Learned estimates of DFT results for real and hypothetical materials (not first-principles results).

Calculations on the (0 0 1) facet of tetragonal Al2 Fe1 Sb1 in I4/mmm with ML-r²SCAN yield a surface energy σ of 0.32 J m-2. Calculations on CaSn0.25Ti0.75O3/LaGaO3 on PbHf0.25Ti0.75O3(001) with an ML model of a dielectric-dependent hybrid + spin-orbit coupling (remark: this method failed a lab check) yield a ΔEc (LaGaO3 relative to CaSn0.25Ti0.75O3) of 1.59 eV. Calculations on RbSbTeO6 in P312 with ML-r²SCAN yield an E_form of -1.50 eV atom⁻¹. With ML-r²SCAN+U+rVV10, we obtain for monoclinic K2Mn2FeF11 (potassium manganese iron fluoride) in C2/c a hole effective mass of 4.5 m_0. Calculations on monoclinic Ca2WO4 (calcium tungsten oxide) in C2 with ML-r²SCAN yield a low-frequency dielectric constant of 14.8. With ML-r²SCAN+rVV10 with HSE06 band edges, we obtain for P41212 Al5Si4(001) on Pna21 ZnSiN2(100) (remark: this method failed a lab check) a φBn of 2.15 eV. With ML-r²SCAN, we obtain for a Re3La gate electrode on a-HfO2 (remark: a learned potential made the glass) a W_sep (unrelaxed) of 2.76 J m-2. Calculations on monoclinic Si3 Te16 Ti7 in Cm with ML-r²SCAN yield a bulk modulus B0 of 24.8 GPa.